Estimates, from a fitted model

compound | ML-estimated C12 [GPa]
Be2CO4 | 67
C0.05Ge0.95 | 50
Al1.88Sc0.12Mg0.08Zn0.74Fe0.18O4 | 170
Sr5Ni3P3Os3F19 | 51
Ti0.96Fe0.04 | 80
Zn0.74Ga0.027Fe0.153Mg0.08Al1.99O4 | 170
Co0.99Mn0.01O2H2 | 57
Si0.97Ge0.03 | 58
Fe0.36Ni0.64 | 140
TiLi | 32
AgCl0.96F0.04 | 39
hexagonal TmV6Ge6 (P6/mmm) | 90
Sb5.26Te1.74Mo3 | 72
CoSi4Ni4 | 140
cubic PbI4 (Pa-3) | 9
Br5V | 6.3